Estimated by a model fitted to DFT

film of NdMg2(111) (Fd-3m) on Na(110) (Im-3m) / ML-predicted r2SCAN+rVV10 / ideal work of separation: 0.9 J/m²
film of Nd(0001) (P6_3/mmc) on V3B4(110) (Immm) / ML-predicted r2SCAN+rVV10 / ideal work of separation: 3.4 J/m²
Fm-3m NiSi2(110) on Fd-3m Si(100) / ML-predicted r2SCAN+rVV10 (remark: this method failed a lab check: work of separation) / ideal work of separation: 1.7 J/m²
film of ZrB12(100) (Fm-3m) on Cu(111) (Fm-3m) / ML-predicted r2SCAN+rVV10 / ideal work of separation: 3 J/m²
Ca(111)/NaTaO3(001) interface / ML-predicted r2SCAN+rVV10 (remark: this method failed a lab check: a work of adhesion's change between two substrates) / ideal work of separation: 1.6 J/m²
film of NiO(100) (Fm-3m) on K2MgH4(001) (I4/mmm) / ML-predicted r2SCAN+rVV10 / ideal work of separation: 0.6 J/m²
Pm-3n V3Sn(111) on I4/mmm Gd2BiO2(101) / ML-predicted r2SCAN+rVV10 / ideal work of separation: 2.5 J/m²
film of Y2BiO2(103) (I4/mmm) on Mo(111) (Im-3m) / ML-predicted r2SCAN+rVV10 / ideal work of separation: 2.1 J/m²
film of Bi4Se3(0001) (R-3m) on Mg(0001) (P6_3/mmc) / ML-predicted r2SCAN+rVV10 / ideal work of separation: 0.6 J/m²
film of Cu(100) (Fm-3m) on Nb3Sn(100) (Pm-3n) / ML-predicted r2SCAN+rVV10 / ideal work of separation: 3.2 J/m²
Im-3m Nb(110) on P-3m1 Ho2O2Se(0001) / ML-predicted r2SCAN+rVV10 (remark: this method failed a lab check: work of separation) / ideal work of separation: 2.1 J/m²
film of Zr5Te6(11-20) (P-3m1) on NbAs(001) (I4_1md) / ML-predicted r2SCAN+rVV10 / ideal work of separation: 3.2 J/m²